Estimated by a model fitted to DFT

Formula & Symmetry & System & Theory & Remark & Result \\
\hline
cubic diamond (C) & - & interstitial cobalt atom next to a substitutional oxygen impurity & ML-HSE06 & shallow levels aren't counted & E(+/0) - E_VBM 2.12 eV \\
cuprite Cu2O & - & manganese-for-copper substitution next to a magnesium-for-copper substitution & estimated HSE06 & shallow levels aren't counted & E(+/0) - E_VBM 1.49 eV \\
zinc-blende ZnS & F-43m & Na on Zn's site next to Na on Zn's site & surrogate HSE06 & shallow levels aren't counted & E(-/2-) - E_VBM 0.46 eV \\
4H-SiC & - & carbon vacancy next to a tellurium-for-silicon substitution & ML-predicted HSE06 & shallow levels aren't counted & E(2+/+) - E_VBM 1.24 eV \\
HfO2 & Pca21 & interstitial Fe next to interstitial O & ML-estimated HSE06 & shallow levels aren't counted & E(2-/4-) - E_VBM 5.54 eV \\
bixbyite In2O3 & Ia-3, cubic & hafnium-for-indium substitution next to a calcium-for-indium substitution & surrogate HSE06 & shallow levels aren't counted & E(+/0) - E_VBM 0.32 eV \\
hexagonal La2O3 & P-3m1 & Fe on La's site next to Sn on La's site & ML-estimated HSE06 & shallow levels aren't counted & E(2-/4-) - E_VBM 4.78 eV \\
CuAu-I ordered In0.5Ga0.5As & - & iron-for-indium substitution next to an aluminum-for-indium substitution, chemically ordered alloy & surrogate HSE06 & shallow levels aren't counted & E(0/-) - E_VBM 0.4 eV \\
beta-Si3N4 & P63/m & Ta on Si's site next to interstitial N & surrogate HSE06 & shallow levels aren't counted & E(2+/+) - E_VBM 0.31 eV \\
HfSiO4 & I4_1/amd, tetragonal & interstitial chlorine atom next to a zirconium-for-silicon substitution & ML-estimated HSE06 & shallow levels aren't counted & E(0/-) - E_VBM 3.79 eV \\
cubic Sc2O3 & Ia-3, cubic & molybdenum-for-scandium substitution next to a beryllium-for-scandium substitution & ML-estimated HSE06 & shallow levels aren't counted & E(2-/3-) - E_VBM 5.7 eV \\
tetragonal GeO2 & - & manganese-for-germanium substitution next to a carbon-for-oxygen substitution & ML-estimated HSE06 & shallow levels aren't counted & E(5+/3+) - E_VBM 1.23 eV \\
rutile SnO2 & P4_2/mnm, tetragonal & phosphorus-for-tin substitution next to a lanthanum-for-tin substitution & surrogate HSE06 & shallow levels aren't counted & E(+/0) - E_VBM 0.69 eV \\
ZnO & - & gallium-for-zinc substitution next to a carbon-for-oxygen substitution & surrogate HSE06 & shallow levels aren't counted & E(3+/+) - E_VBM 0.22 eV \\
CdTe & - & fluorine-for-tellurium substitution next to a bromine-for-tellurium substitution & ML-HSE06 & shallow levels aren't counted & E(2+/0) - E_VBM 1.17 eV \\
InGaZnO4 & P2/m & Ag on Ga's site next to N on O's site, an ordered alloy & ML-predicted HSE06 & shallow levels aren't counted & E(4+/3+) - E_VBM 0.33 eV \\